Neural-network predictions for real and hypothetical materials (not first-principles results)

Sc5CoRh2 (Pbam) was studied in ML-DFT-r2SCAN, where its ΔE$_{f}$ equals -0.58 eV atom⁻¹.

Th4Mn17Au3 (P-62m) was studied in ML-DFT-r2SCAN, where its ΔE$_{f}$ equals -0.12 eV atom⁻¹.

orthorhombic SnAu$_{5}$Mg$_{6}$ (Immm) was studied in ML-DFT-r2SCAN, where its ΔE$_{f}$ equals -0.50 eV atom⁻¹.

Sc2VNi9 (C2/m) was studied in ML-DFT-r2SCAN, where its ΔE$_{f}$ equals -0.31 eV atom⁻¹.